{"compound": "Ag2Zn3Al6", "space_group": "#166", "method": "ML-r²SCAN", "interband part of Im ε(ω) at a photon energy of 5 eV": 1.93}
{"compound": "VCrZn4", "space_group": "F-43m", "method": "ML-r²SCAN", "interband part of Im ε(ω) at a photon energy of 5 eV": 7.77}
{"compound": "TaAu2Al", "space_group": "P4/mmm", "method": "ML-r²SCAN", "interband part of Im ε(ω) at a photon energy of 5 eV": 8.5}
{"compound": "ScPtSn4", "space_group": "#140", "method": "ML-r²SCAN", "interband part of Im ε(ω) at a photon energy of 5 eV": 7.73}
{"compound": "Pd5CuAg4", "space_group": "#123", "method": "ML-r²SCAN", "interband part of Im ε(ω) at a photon energy of 5 eV": 4.66}
{"compound": "MgHfAgIr", "space_group": "#216", "method": "ML-r²SCAN", "interband part of Im ε(ω) at a photon energy of 5 eV": 9.8}
{"compound": "Sr2Ni4TlSb3", "space_group": "#115", "method": "ML-r²SCAN", "interband part of Im ε(ω) at a photon energy of 5 eV": 7.29}
{"compound": "TiFe3SnPd2", "space_group": "#160", "method": "ML-r²SCAN", "interband part of Im ε(ω) at a photon energy of 5 eV": 7.83}
{"compound": "MgZr3N", "space_group": "#31", "method": "ML-r²SCAN", "interband part of Im ε(ω) at a photon energy of 5 eV": 6.46}
{"compound": "SrGa5Zn3", "space_group": "#63", "method": "ML-r²SCAN", "interband part of Im ε(ω) at a photon energy of 5 eV": 4.00}
{"compound": "SrNi12", "space_group": "#139", "method": "ML-r²SCAN", "interband part of Im ε(ω) at a photon energy of 5 eV": 4.80}
{"compound": "RhNi2Pt", "space_group": "#123", "method": "ML-r²SCAN", "interband part of Im ε(ω) at a photon energy of 5 eV": 4.87}
{"compound": "Zr4Ga4Si3GePd4", "space_group": "Amm2", "method": "ML-r²SCAN", "interband part of Im ε(ω) at a photon energy of 5 eV": 10.8}
{"compound": "Mg5ScAu6", "space_group": "Immm", "method": "ML-r²SCAN", "interband part of Im ε(ω) at a photon energy of 5 eV": 4.07}
{"compound": "TiCrGa6", "space_group": "#123", "method": "ML-r²SCAN", "interband part of Im ε(ω) at a photon energy of 5 eV": 13.7}
{"compound": "Zr3PdNi2", "space_group": "#99", "method": "ML-r²SCAN", "interband part of Im ε(ω) at a photon energy of 5 eV": 10.8}
{"compound": "La3Ti3InSnB2", "space_group": "#221", "method": "ML-r²SCAN", "interband part of Im ε(ω) at a photon energy of 5 eV": 7.93}
{"compound": "Sc3AlRu4", "space_group": "#166", "method": "ML-r²SCAN", "interband part of Im ε(ω) at a photon energy of 5 eV": 13.2}
{"compound": "MgHfYCu", "space_group": "P4mm", "method": "ML-r²SCAN", "interband part of Im ε(ω) at a photon energy of 5 eV": 6.03}
{"compound": "La3Rh4In4", "space_group": "#71", "method": "ML-r²SCAN", "interband part of Im ε(ω) at a photon energy of 5 eV": 6.23}
{"compound": "Pd4Ag3Sb", "space_group": "#139", "method": "ML-r²SCAN", "interband part of Im ε(ω) at a photon energy of 5 eV": 5.41}
{"compound": "Ta2Si", "space_group": "#140", "method": "ML-r²SCAN", "interband part of Im ε(ω) at a photon energy of 5 eV": 10.5}
{"compound": "Ti2Ru5Zn", "space_group": "#55", "method": "ML-r²SCAN", "interband part of Im ε(ω) at a photon energy of 5 eV": 9.3}
{"compound": "ScMgRhIn3", "space_group": "#51", "method": "ML-r²SCAN", "interband part of Im ε(ω) at a photon energy of 5 eV": 7.21}
{"compound": "Al4Ga7Cu2Si3Rh2", "space_group": "#186", "method": "ML-r²SCAN", "interband part of Im ε(ω) at a photon energy of 5 eV": 8.28}
{"compound": "HfTa3Ti4Sn4", "space_group": "#147", "method": "ML-r²SCAN", "interband part of Im ε(ω) at a photon energy of 5 eV": 10.5}
{"compound": "La3IrGa12", "space_group": "P4/mmm", "method": "ML-r²SCAN", "interband part of Im ε(ω) at a photon energy of 5 eV": 8.7}
{"compound": "Tb5Mn2Zn6Cu4Ni3", "space_group": "#63", "method": "ML-r²SCAN", "interband part of Im ε(ω) at a photon energy of 5 eV": 6.05}
{"compound": "Ba18Ni4Rh5", "space_group": "#71", "method": "ML-r²SCAN", "interband part of Im ε(ω) at a photon energy of 5 eV": 2.44}
{"compound": "CoIr4Pd2Cd", "space_group": "#123", "method": "ML-r²SCAN", "interband part of Im ε(ω) at a photon energy of 5 eV": 5.56}
{"compound": "Mg3Ni2IrSn3", "space_group": "#189", "method": "ML-r²SCAN", "interband part of Im ε(ω) at a photon energy of 5 eV": 8.36}
{"compound": "Ba4CrGe13Os6", "space_group": "#72", "method": "ML-r²SCAN", "interband part of Im ε(ω) at a photon energy of 5 eV": 10.5}